Estimated by a model fitted to DFT

With ML-estimated hybrid DFT (HSE06), we obtain for B on Si's site next to interstitial vanadium (V, which isn't a vacancy) in β-Si3N4 (space group P63/m) (remark: shallow levels aren't counted) an acceptor ionization energy (0/1-) of 4.59 eV.

With surrogate hybrid DFT (HSE06), we obtain for C on O's site next to Cd on Si's site in α-quartz SiO2 (space group P3221) (remark: shallow levels aren't counted) a transition level (3-/4-) above E_v of 6.83 eV.

Calculations on zinc incorporated on the aluminum sublattice next to an interstitial nickel atom in θ-Al₂O₃ (space group #12) with ML-hybrid DFT (HSE06) (remark: shallow levels aren't counted) yield a donor level (1+/0) above E_v of 2.85 eV.

With ML-DFT (r2SCAN), we obtain for interstitial phosphorus (Pᵢ) diffusion in Ga₂O₃ (gallium oxide) (space group #12) (β-phase, 1- charge state) a migration barrier of 0.94 eV.

With ML-predicted hybrid DFT (HSE06), we obtain for Hf on Al's site next to Mn on Al's site in wurtzite AlN (space group P63mc) an E_b for Hf_{Al}¹⁺ + Mn_{Al}¹⁺ -> (Hf_{Al}–Mn_{Al})²⁺ (isolated defects minus complex) of -0.36 eV.

With ML-hybrid DFT (HSE06), we obtain for Ge on Si's site next to interstitial H in 3C-SiC (space group F-43m) (remark: shallow levels aren't counted) a transition level (1+/1-) above E_v of 1.85 eV.

With ML-estimated hybrid DFT (HSE06), we obtain for boron incorporated on the zinc sublattice next to nickel incorporated on the zinc sublattice in ZnSe (zinc selenide) (remark: shallow levels aren't counted) an acceptor ionization energy (0/1-) of 2.06 eV.

Calculations on an arsenic substitutional next to an indium substitutional in C (space group #227) with ML-predicted hybrid DFT (HSE06) yield an E_b for As_{C}¹⁺ + In_{C}¹⁻ -> (As_{C}–In_{C})⁰ (isolated defects minus complex) of -0.53 eV.

With surrogate hybrid DFT (HSE06), we obtain for silicon incorporated on the boron sublattice next to an interstitial beryllium atom in BN (space group #216) (remark: shallow levels aren't counted) a donor ionization energy (1+/0) of 0.64 eV.

Calculations on manganese incorporated on the molybdenum sublattice next to tungsten incorporated on the molybdenum sublattice in molybdenite (MoS₂) (space group #194) with surrogate hybrid DFT (HSE06) yield an E_b for E_F at midgap (isolated defects minus complex) of -0.12 eV.

With ML-estimated hybrid DFT (HSE06), we obtain for lithium incorporated on the calcium sublattice next to yttrium incorporated on the calcium sublattice in CaF₂ (calcium fluoride) (space group #225) an E_b for neutral pair from neutral constituents (isolated defects minus complex) of 8.12 eV.

Calculations on carbon incorporated on the arsenic sublattice next to sodium incorporated on the gallium sublattice in GaAs (gallium arsenide) with estimated hybrid DFT (HSE06) (remark: shallow levels aren't counted) yield a triple acceptor level (2-/3-) above E_v of 0.83 eV.